Machine-learning estimates for known or invented materials:

Calculations on a neutral V_O center in La3Rh2O7 [Cmc2_1, No. 36] (oxygen-rich environment) with ML-r²SCAN yield a formation energy E_f of 3.5 eV. With ML-r²SCAN, we obtain for a neutral Ni vacancy in Cu4Ni3 [P-1] (Ni-rich) a formation energy E_f of 1.2 eV. With ML-r2SCAN+rVV10, we obtain for a neutral Y vacancy in YSiSe3 [R-3] (Y-rich) a formation energy E_f of 8.0 eV. Calculations on a neutral V_Cl center in BiClO3 [Pnma, No. 62] (chlorine-rich environment) with ML-r²SCAN yield a formation energy E_f of 1.9 eV.